Machine-learning estimates, not calculations

compound, symmetry, case, functional, result
silicon, -, vacancy-mediated I_Si (V_Si partner) [+1], estimated r2SCAN, kinetic barrier to long-range diffusion 1.93 eV
diamond-cubic Ge, Fd-3m, substitutional Be on the Ge site as a nearest neighbour of Au at a site normally held by Ge, estimated HSE06, "binding energy, neutral complex from neutral partners 0.67 eV"
θ-Al2O3, -, nearest-neighbor pair of a Fe atom at an interstitial site and a missing O atom, estimated HSE06, binding energy (positive if they attract) (between neutral defects) 0.9 eV
wurtzite AlN, -, Ba on the Al site next to interstitial Ni, estimated HSE06, neutral-state association energy 2.22 eV
wurtzite GaN, -, Zr at a site normally held by Ga in the first coordination shell of the Cd_Ga substitutional defect, estimated HSE06, pair binding energy (Cd_Ga(0) + Zr_Ga(+1) → Cd_Ga–Zr_Ga(+1)) 0.17 eV
"hafnon, HfSiO4", -, S on O's site next to interstitial Ni, ML-estimated HSE06, binding energy (positive if they attract) (S_O(+4) + Ni_i(+2) → S_O–Ni_i(+6)) -2.08 eV
"SiGe, ordered as zinc blende (the real alloy is random)", -, Ag_Si-Fe_Si complex, estimated HSE06, "energy lowering upon pairing, Ag_Si(0) + Fe_Si(0) → Ag_Si–Fe_Si(0) 0.26 eV"
HfZrO4, Pc, "As_Zr-P_Zr pair, an ordered alloy", ML-HSE06, complex binding energy with E_F at the host's own trapped hole's level 0.51 eV